# Neural-network predictions for possibly hypothetical materials

## tetragonal Ga2Ir2Rh (space group P4/nmm)
ML-DFT (r2SCAN) results
plasma frequency: 5.34 eV

## La3YAg4 (space group Immm)
ML-DFT (r2SCAN) results
plasma frequency: 3.62 eV

## monoclinic PtPd2Sb4 (space group C2/m)
ML-DFT (r2SCAN) results
plasma frequency: 4.99 eV

## trigonal ScTmS2 (space group P3m1)
ML-r2SCAN+rVV10 results
plasma frequency: 2.73 eV